Machine-learning estimates, not calculations

estimated r²SCAN+rVV10 gives Zn(0001) on LiYF4(112) (scheelite structure) (remark: this method failed a lab check: a work of adhesion's change between two substrates) a work of separation of 0.27 J/m².